Machine-learning estimates, not calculations

The Ag–Cr complex (Ag$_{\mathrm{Si}}$–Cr$_{\mathrm{i}}$) in diamond cubic Si was studied in ML-DFT-HSE06, where its E$_b$ for E$_F$ = E$_v$ + E$_g$/2 (positive means attraction) equals 1.19 eV.